Estimated by a model fitted to DFT

With ML-r2SCAN+rVV10, we obtain for orthorhombic Cu2SnTe3 (101) covered by body-centered tetragonal In (101) a work of separation of 0.73 J/m².
Calculations on hexagonal CaIn2P2 (10-10) covered by cubic InP (110) with ML-r2SCAN+rVV10 yield a work of separation of 0.89 J/m².
Calculations on orthorhombic MoO3 (100) covered by orthorhombic Al2TiO5 (010) with ML-r2SCAN+rVV10 yield a work of separation of 0.23 J/m².
With ML-r2SCAN+rVV10, we obtain for pyrite-type RuTe2 (110) covered by tetragonal PdS (101) a work of separation of 1.5 J/m².
With ML-r2SCAN+rVV10, we obtain for P21212 Pd7Se4(110) on P63/mmc ZrNi3(10-11) a work of separation of 3.68 J/m².
Calculations on 4H SiC (0001)B covered by cubic Ti2C (111) with ML-r2SCAN+rVV10 (remark: this method failed a lab check: work of separation) yield a work of separation of 6.55 J/m².
Calculations on CuAu(101) on LiYF4(101) (scheelite structure) with ML-r2SCAN+rVV10 (remark: this method failed a lab check: a work of adhesion's change between two substrates) yield a work of separation of 0.49 J/m².
With ML-r2SCAN+rVV10, we obtain for orthorhombic MgSiN2 (010) covered by monoclinic ScNbO4 (110) a work of separation of 1.9 J/m².
With ML-r2SCAN+rVV10, we obtain for hexagonal Be (10-10) covered by orthorhombic Pt2Ge3 (201) a work of separation of 2.58 J/m².
With ML-r2SCAN+rVV10, we obtain for orthorhombic ScAlN2 (010) [wurtzite (10-10)] covered by tetragonal ZnSnAs2 (110) a work of separation of 1.27 J/m².
With ML-r2SCAN+rVV10, we obtain for cubic TiRu (100) covered by fcc Pt (100) a work of separation of 6.47 J/m².
With ML-r2SCAN+rVV10, we obtain for R3m NiS(11-20) on Pnma PtGe(001) a work of separation of 1.51 J/m².
Calculations on cubic SrTiO3 (110) covered by tetragonal ZnSnP2 (100) with ML-r2SCAN+rVV10 yield a work of separation of 0.67 J/m².
With ML-r2SCAN+rVV10, we obtain for Pm-3m BaMoO3(110) on P2/c GdTaO4(001) (remark: this method failed a lab check: work of separation) a work of separation of 1.68 J/m².
Calculations on L12 NbIr3 (110) covered by hexagonal Hf5Al3N (10-10) with ML-r2SCAN+rVV10 yield a work of separation of 5.28 J/m².
Calculations on cubic CdS (100) covered by orthorhombic KNbO3 (100) with ML-r2SCAN+rVV10 yield a work of separation of 1.01 J/m².
With ML-r2SCAN+rVV10, we obtain for orthorhombic NiSi (111) covered by hexagonal NbN (10-10) a work of separation of 2.41 J/m².
With ML-r2SCAN+rVV10, we obtain for orthorhombic ZrGe2 (010) covered by hexagonal Hf5Ge3 (10-10) a work of separation of 4.23 J/m².
Calculations on I4/m Ti5Te4(110) on Pm-3m TiIr3(100) with ML-r2SCAN+rVV10 yield a work of separation of 2.68 J/m².
Calculations on cubic CdSe (100) covered by thortveitite-type In2Si2O7 (110) with ML-r2SCAN+rVV10 yield a work of separation of 0.64 J/m².
Calculations on bcc Nb (110) covered by bcc V (100) with ML-r2SCAN+rVV10 yield a work of separation of 4.05 J/m².
With ML-r2SCAN+rVV10, we obtain for cubic Li2Te (111) covered by fcc Cu (110) (remark: this method failed a lab check: work of separation) a work of separation of 0.93 J/m².
With ML-r2SCAN+rVV10, we obtain for trigonal HfSe2 (0001) covered by cubic LaTe (100) (remark: this method failed a lab check: work of separation) a work of separation of 1.01 J/m².
Calculations on I4/mcm CuAl2(110) on P-3m1 CaMg2Bi2(0001) with ML-r2SCAN+rVV10 (remark: this method failed a lab check: work of separation) yield a work of separation of 1.54 J/m².